| compound | space group | case | method | enthalpy of dissolution of the solute from its elemental form [eV] |
|---|---|---|---|---|
| hafnium | P6_3/mmc | single gold impurity atom | ML-r2SCAN | -0.46 |
| Fe | Fm-3m | dilute Pt solute | ML-r2SCAN | -0.40 |
| Pd | Fm-3m | dilute Si solute | ML-r2SCAN | -1.83 |
| W | Im-3m | dilute Se solute | ML-r2SCAN | 3.00 |
| face-centered cubic aluminum | - | single rhodium impurity atom | ML-r2SCAN | -2.19 |
| body-centered cubic rhodium | - | single palladium impurity atom | ML-r2SCAN | 0.29 |